Estimated by a model fitted to DFT

crystal  symmetry  system  functional  result
HfO2  Pca21  P migration by the interstitial mechanism, polar orthorhombic, charge +1  surrogate HSE06  diffusion barrier 1.15 eV
Al2O3  C2/m  interstitial Fe diffusion, θ-phase, charge 0  surrogate HSE06  energy barrier for diffusion (excluding formation) 0.27 eV
In2O3  Ia-3  Cr on interstitial sites in the +1 charge state, bixbyite  surrogate HSE06  migration barrier 0.73 eV
SiC  -  Ni on C moving with a neighbouring V_C carrying total charge +1, 3C  surrogate HSE06  rate-limiting migration barrier 4.43 eV
TiO2  -  Pt on interstitial sites [+4], rutile  estimated r2SCAN  migration barrier 1.7 eV
fluorite CaF2  -  Si_i with charge +4  ML-estimated HSE06  migration energy 2.82 eV
ZrSiO4  -  mobile interstitial Ba with charge +2, zircon-type  ML-estimated r2SCAN  long-range migration barrier 0.43 eV
wurtzite ZnO  -  0 state of the Ti_Zn–V_Zn complex  surrogate HSE06  hopping barrier for long-range diffusion 1.51 eV